# Learned estimates of DFT results for possibly hypothetical materials

La2FeSnO6 [R-3] / ML-r²SCAN+U and HSE06 / high-frequency dielectric constant: 4.37
VReSi4(3 0 -1) surface [P21/m] / ML-r2SCAN meta-GGA / specific surface energy: 2.16 J/m²
NiRhMn4As8 [F-43m] / ML-HSE06 hybrid DFT / estimated Eg: 0.00 eV
Ba2Mg7Zn19Te27 [Imm2] / ML-r2SCAN meta-GGA / estimated Eg: 1.52 eV
KOsBeH7 [P63mc], interstitial Be diffusion, path: the easiest / ML-r²SCAN on a learned potential's paths / activation barrier for hopping: 0.67 eV
4H-SiC with a Hf0.8Y0.2O1.38N0.35 overlayer / ML-r²SCAN with hybrid band edges (remark: a learned potential made the glass; this method failed a lab check) / electron injection barrier: 0.30 eV
HgAl4P4Se [R3m], Sn substitutional on Al (SnAl) / ML-HSE06 hybrid DFT (remark: further charges may be stable) / ε(0/-1) − Ev: 1.88 eV
Ag7S3O8F8 [C2] / ML-r²SCAN+rVV10 / plasma frequency ωp: 0.89 eV
Fm-3m ScN(100) on R-3m SrZrN2(10-14) / ML-r²SCAN+rVV10 with HSE06 band edges / band offset VBM(ScN) − VBM(SrZrN2): 0.24 eV
AuAl2 contact to Si (001), with Y segregation / ML-r2SCAN meta-GGA / interface energy: 0.70 J/m²
Ti4Au4SbAs3 [P-43m] / ML-r2SCAN meta-GGA / modulus of rigidity (G): 29.0 GPa
Mg5RhAu2(1 1 1) surface [Pbam] / ML-r²SCAN+rVV10 / specific surface energy: 1.21 J/m²
Sc4Bi2PSe(0 0 1) surface [P2/m] / ML-r2SCAN meta-GGA / work function Φ: 4.49 eV
ZrMo2 contact to GaAs (001) / ML-r²SCAN with HSE06 band edges (remark: this method failed a lab check) / n-type barrier height: 0.49 eV
Sn2SiSb4 [P21/m] / ML-r²SCAN+rVV10 / estimated Eg: 0.00 eV
YGaMoO6 [P-6c2] / ML-r2SCAN meta-GGA / estimated Eg: 2.33 eV
Se6Co6IBr2(0001) surface [P-6m2] / ML-r2SCAN meta-GGA / specific surface energy: 0.05 J/m²
amorphous Y49La44Si7 oxide / ML-r2SCAN meta-GGA (remark: a learned potential made the glass) / static dielectric constant ε0: 21.1
Re3Al in contact with SiO2 / ML-r2SCAN meta-GGA (remark: a learned potential made the glass) / ideal work of separation with unrelaxed surfaces: 1.14 J/m²
MgGe3S4 [Pm] / ML-TASK / estimated Eg: 1.55 eV
CrPt3 contact to Ge (110) / ML-r2SCAN meta-GGA / interface energy: -0.19 J/m²
GaAs0.875P0.125/In0.625Al0.375P heterojunction, coherently strained to (110)-oriented GaAs / ML-HSE06+SOC (remark: this method failed a lab check) / band offset CBM(In0.625Al0.375P) − CBM(GaAs0.875P0.125): 0.14 eV
monolayer SnSe on Cd(0001) / ML-r²SCAN+rVV10 / work of separation without relaxation: 0.56 J/m²
CuPt5Si [P4/mmm] / ML-DFT (PBEsol) / formation energy: -0.37 eV per atom
Hf2SiC(10-10) surface [P63/mmc] / an ML model of the study of adsorption in HSE06 (starting from r²SCAN's structures) / HSE06 adsorption energy of OH: -1.62 eV
film of Fm-3m Pt (100) on C2/c SrAl4O7 (100) / ML-r²SCAN+rVV10 with HSE06 band edges (remark: this method failed a lab check) / n-type barrier height: 2.83 eV
1L h-BN contacted by HfTe2 / ML-r²SCAN+rVV10 / work of separation without relaxation: 0.25 J/m²
ScNi2Ga contact to GaP (110) / ML-r²SCAN with HSE06 band edges (remark: this method failed a lab check) / n-type barrier height: 1.02 eV
Bi28Mo2O47 [P1] / ML-r²SCAN+U / bulk modulus B: 42.9 GPa
Ti2Pd [I4/mmm], Ti vacancy migration, path: the easiest / ML-r²SCAN on a learned potential's paths / activation barrier for hopping: 0.60 eV
monolayer InSe on Ru(10-11) / ML-r²SCAN+rVV10 with HSE06 band edges (remark: this method failed a lab check) / n-type barrier height: 0.98 eV
Na3Lu2TaCl6F8 [Pbcn] / ML-r2SCAN meta-GGA / modulus of rigidity (G): 11.7 GPa